Output of a DFT surrogate for real and hypothetical materials.

ML-DFT-r2SCAN run on Ag₅ZnTe in P4/mmm, No. 123 finished: real permittivity ε′ at 633 nm = -10.9
ML-r2SCAN shifted to the HSE06 gap + spin-orbit coupling run on NaYTe₂ in Fddd, No. 70 finished: RI (long-wavelength limit) = 2.63
ML-r2SCAN+rVV10 run on Sb (0001) coating on Ti-ended Ti₂GaC (0001) (remark: this method failed a lab check) finished: work of adhesion Wad (at most 2γ_metal) = 0.59 J/m²
ML-DFT-HSE06 run on Fe2GeS4 in I-4, interstitial H (remark: further charges may be stable) finished: (+/0) charge transition level below the CBM = 0.99 eV